Surrogate-model predictions

surrogate r2SCAN predicts that Te migration by the vacancy mechanism in HfO2 (P21/c) (monoclinic, on O's site, paired with a vacancy of O, charge +2) has a migration barrier of 3.07 eV.